Surrogate-model predictions

Calculations on Cmcm Y₃Ge₄(001) deposited on Pm3̄m BaSnO₃(100) with ML-predicted r²SCAN+rVV10 (remark: this method failed a lab check: work of separation) yield an interface separation energy of 2.3 J m-2.

Calculations on R-3m RbTbS2(10-14) on I-42d ZnSnSb2(110) with ML-predicted r²SCAN+rVV10 yield an interface separation energy of 0.5 J m-2.

Calculations on P-6m2 GaSe(0001) on R-3m RbHoO2(10-11) with ML-predicted r²SCAN+rVV10 yield an interface separation energy of 0.3 J m-2.

With ML-predicted r²SCAN+rVV10, we obtain for Cmcm YSi(010) deposited on Fm3̄m TaN(100) an interface separation energy of 1.7 J m-2.

With ML-predicted r²SCAN+rVV10, we obtain for P6₃/mmc La(0001) deposited on P6₃/mcm Hf₅Si₃(0001) an interface separation energy of 2.7 J m-2.

With ML-predicted r²SCAN+rVV10, we obtain for F4̄3m SiGe(110) deposited on I4/m Ga₂Te₅(101) an interface separation energy of 1.4 J m-2.

Calculations on Cmcm InVO₄(010) deposited on Pnma Ca₃SiO(110) with ML-predicted r²SCAN+rVV10 yield an interface separation energy of 2.1 J m-2.

Calculations on P6₃/mmc AuSn(101̄0) deposited on P6̄m2 GaSe(0001) with ML-predicted r²SCAN+rVV10 (remark: this method failed a lab check: work of separation) yield an interface separation energy of 0.3 J m-2.